Machine-learning estimates, not calculations

[ML-predicted HSE06] β-gallium sesquioxide, Kᵢ–Li_Ga pair (remark: shallow levels aren't counted): double donor level (+2/+1) above E_v = 0.61 eV